| Compound | Symmetry | Case | Theory | Remark | Result |
|---|---|---|---|---|---|
| orthorhombic K2CdO2 | #60 | substitutional indium on the cadmium site (In_Cd) | ML-hybrid DFT (HSE06) | further charges may be stable | donor level (+/0) above Ev 2.64 eV |
| (001) monoclinic Gd8MnGa7O24 surface | #14 | - | ML-DFT (r2SCAN) | - | specific surface energy 1.44 J/m^2 |
| monoclinic NbFeO3 | #11 | - | ML-hybrid DFT (HSE06) | - | predicted band gap 1.36 eV |
| cubic Mg2SnS4 | #227 | - | ML-HSE06 with spin-orbit coupling where it matters, over all directions | - | conduction-band effective mass 0.233 m_0 |
| glassy Al0.37Zr0.28La0.18Ta0.17O1.81 | - | - | ML-r²SCAN+rVV10 | a learned potential made the glass | formation energy -3.44 eV/atom |
| glassy silicon aluminum barium oxynitride (Al/(Si+Al+Ba) = 0.23, Ba/(Si+Al+Ba) = 0.06, N/(N+O) = 0.14) | - | - | ML-r²SCAN+rVV10 | a learned potential made the glass | formation energy -2.74 eV/atom |
| orthorhombic BeGeSbP | #24 | substitutional tungsten on the antimony site (W_Sb) | ML-r²SCAN with HSE06 band edges | further charges may be stable | donor level (+/0) above Ev 0.08 eV |
| GaAs1−xSbx (x = 0.5625)/InP interface grown on GaAs(001) | - | - | ML-HSE06 + spin-orbit coupling | this method failed a lab check | hole barrier from GaAs0.4375Sb0.5625 into InP 0.99 eV |